Surrogate-model predictions

Crystal	Method	Remark	Result
GdScO3(100) (Pnma)/AgI(110) (F-43m) interface	surrogate r2SCAN+rVV10	-	interface separation energy 0.46 J/m^2
Fm-3m PrN(100) on Fd-3m Si(100)	surrogate r2SCAN+rVV10	-	interface separation energy 2.67 J/m^2
Sr(001)/rock salt-structured LiF(001)	surrogate r2SCAN+rVV10	this method failed a lab check: a work of adhesion's change between two substrates	work of interfacial separation per unit area 0.24 J/m^2
ScGe(001) (Cmcm)/Ta6S(10-1) (C2/c) interface	surrogate r2SCAN+rVV10	-	interface separation energy 2.71 J/m^2
AlInN2(110) (Pmc21) [wurtzite (10-10)]/BaMoO4(101) (I41/a) interface	surrogate r2SCAN+rVV10	-	interface separation energy 1.11 J/m^2
RhF3(0001) (R-3c)/PtF4(100) (Fdd2) interface	surrogate r2SCAN+rVV10	-	interface separation energy 0.84 J/m^2
AgMg(110)/TaN(11−20) (ε-TaN type)	surrogate r2SCAN+rVV10	this method has passed no lab check, and failed one on pairs that react	work of interfacial separation per unit area 1.65 J/m^2
Sb2Te2Se(0001) (R-3m)/ScCl3(0001) (R-3) interface	surrogate r2SCAN+rVV10	-	interface separation energy 0.19 J/m^2
Fddd TiSi2(001) on P6/mmm LaCu2(0001)	surrogate r2SCAN+rVV10	-	interface separation energy 3.28 J/m^2
Hf2S(0001) (P63/mmc)/ZnTe(111)A (F-43m) interface	surrogate r2SCAN+rVV10	this method failed a lab check: work of separation	interface separation energy 1.99 J/m^2
Au(110) (Fm-3m)/Ag(110) (Fm-3m) interface	surrogate r2SCAN+rVV10	-	interface separation energy 2.89 J/m^2
CuTe(001) (Pmmn)/InGaO3(10-10) (P63/mmc) interface	surrogate r2SCAN+rVV10	this method failed a lab check: work of separation	interface separation energy 0.36 J/m^2
La(0001) (P63/mmc)/NbN(100) (Fm-3m) interface	surrogate r2SCAN+rVV10	-	interface separation energy 2.38 J/m^2
VN(100) (Fm-3m)/Be(0001) (P63/mmc) interface	surrogate r2SCAN+rVV10	-	interface separation energy 1.58 J/m^2
Pm-3n Mo3Si(100) on Fm-3m Ba2MgWO6(110)	surrogate r2SCAN+rVV10	this method failed a lab check: work of separation	interface separation energy 1.38 J/m^2
LaB6(111) (Pm-3m)/YPd3(111) (Pm-3m) interface	surrogate r2SCAN+rVV10	-	interface separation energy 3.26 J/m^2
P4/mmm FeNi(100) on Pbcn V2C(110)	surrogate r2SCAN+rVV10	-	interface separation energy 4.68 J/m^2
HfTe3(001) (P21/m)/Co2MnGe(110) (Fm-3m) interface	surrogate r2SCAN+rVV10	-	interface separation energy 1.8 J/m^2
Pd(110) (Fm-3m)/NdSF(001) (P4/nmm) interface	surrogate r2SCAN+rVV10	this method failed a lab check: work of separation	interface separation energy 1.93 J/m^2
Mo5Si3(110) (I4/mcm)/CsCl(110) (Pm-3m) interface	surrogate r2SCAN+rVV10	this method failed a lab check: work of separation	interface separation energy 0.6 J/m^2
Fm-3m Ir(100) on I41/amd YSi2(001)	surrogate r2SCAN+rVV10	-	interface separation energy 6.72 J/m^2
Ta2N(10-10) (P-31m)/TaN(11-20) (P-6m2) interface	surrogate r2SCAN+rVV10	-	interface separation energy 4.49 J/m^2
FeNi3(111) (Pm-3m)/GaSb(111)A (F-43m) interface	surrogate r2SCAN+rVV10	this method failed a lab check: work of separation	interface separation energy 2.29 J/m^2
SnWO4(010) (Pnna)/KH(110) (Fm-3m) interface	surrogate r2SCAN+rVV10	-	interface separation energy 1.1 J/m^2
Cmcm NiB(010) on Pm-3n W(111)	surrogate r2SCAN+rVV10	-	interface separation energy 4.68 J/m^2
Ba3SnO(110) (Pm-3m)/NbB2(0001) (P6/mmm) interface	surrogate r2SCAN+rVV10	-	interface separation energy 1.46 J/m^2
Os(0001)/TiO2(101) (rutile type)	surrogate r2SCAN+rVV10	this method failed a lab check: a work of adhesion's change between two substrates	work of interfacial separation per unit area 1.63 J/m^2
Au(100) (Fm-3m)/CoGa3(001) (P42/mnm) interface	surrogate r2SCAN+rVV10	-	interface separation energy 2.68 J/m^2
Ti3AlC2(0001) (P63/mmc)/CsAgO(110) (I4/m) interface	surrogate r2SCAN+rVV10	this method failed a lab check: work of separation	interface separation energy 3.3 J/m^2
Pnma Ni3B(010) on Fm-3m CaF2(111)	surrogate r2SCAN+rVV10	this method failed a lab check: work of separation	interface separation energy 0.87 J/m^2
P63/mmc Ti2AlC(0001) on Pm-3m YbPd(111)	surrogate r2SCAN+rVV10	-	interface separation energy 3.56 J/m^2
Ni3Se2(01-12) (R32)/MgSc2S4(110) (Fd-3m) interface	surrogate r2SCAN+rVV10	this method failed a lab check: work of separation	interface separation energy 1.03 J/m^2